Neural-network predictions for materials that may not exist (not calculations).

Task: estimate the ML-r2SCAN with HSE06 band edges result for chlorine substituting for oxygen in Gd2ZrO5 in Pnma, No. 62 (remark: further charges may be stable).
Answer: (+/0) level relative to the valence band maximum 4.60 eV

Task: estimate the ML-r2SCAN+rVV10 result for Au(001) on TiN(001) (rock salt structure) (remark: this method failed a lab check).
Answer: ideal work of separation 1.80 J/m^2

Q: What does ML-r²SCAN give for the (11-20) surface of Ti2HgB2 in P-6m2?
A: The surface energy σ is 2.25 J/m^2.

Q: What does ML-r²SCAN give for the (211) HfFePd surface in Imma, No. 74?
A: The surface energy σ is 2.09 J/m^2.

Task: estimate the ML-r²SCAN result for Si4Pd4In6Te in Pmmm, No. 47.
Answer: K_0 85 GPa

Q: What does ML-r²SCAN give for the (011) Ba7Al2Se3S3F8 surface in C2/c, No. 15 (from the bulk band edges)?
A: The VBM depth below vacuum is 4.63 eV.

Q: What does ML-r2SCAN+rVV10 give for 1L-WSSe (S side down)/Ta(110)?
A: The work of adhesion W_adh for rigid separation is 1.81 J/m^2.

Task: estimate the ML-r2SCAN+rVV10 result for Si6H8ScO4S2 in P2_12_12, No. 18.
Answer: K_0 20.0 GPa